Surrogate-model predictions

According to surrogate r2SCAN+rVV10, Al(001) on LiTaO3(11−20) (lithium niobate structure) (remark: this method failed a lab check: a work of adhesion's change between two substrates) has a W$_{sep}$ of 1.17 J/m^2.
At the surrogate r2SCAN+rVV10 level, hexagonal TaGe$_{2}$(10$\bar{1}$0) deposited on orthorhombic SrGd$_{2}$O$_{4}$(001) (remark: this method failed a lab check: work of separation) shows a W$_{sep}$ of 1.78 J/m^2.
According to surrogate r2SCAN+rVV10, hexagonal Mg(10$\bar{1}$0) deposited on orthorhombic YScO$_{3}$(110) (remark: this method failed a lab check: work of separation) has a W$_{sep}$ of 1.22 J/m^2.
According to surrogate r2SCAN+rVV10, a CuAu(101) coating on quartz-type SiO$_{2}$(0001) (remark: this method failed a lab check: a work of adhesion's change between two substrates) has a W$_{sep}$ of 0.38 J/m^2.